{"formula": "Lu5Nb3O15", "sg": "Pnc2", "xc": "ML-r²SCAN+rVV10 shifted to the HSE06 gap", "refractive index at 589 nm": 2.17}
{"formula": "Li6IBr5", "sg": "C2/m", "xc": "ML-r²SCAN+rVV10", "hole density of states mass [m_e]": 3.9}
{"formula": "Ba2ThGe15O34", "sg": "R-3m", "xc": "ML-r2SCAN", "r2SCAN gap without the coupling [eV]": 3.43}
{"formula": "Ru2YRh2", "sg": "Cmmm", "xc": "ML-r2SCAN", "resistivity times mean free path along best axis [×10⁻¹⁶ Ω m²]": 7.0}